Estimated by a model fitted to DFT

CaF2, Sn_int [+4], fluorite-type
functional: ML-r2SCAN
rate-limiting migration barrier: 2.68 eV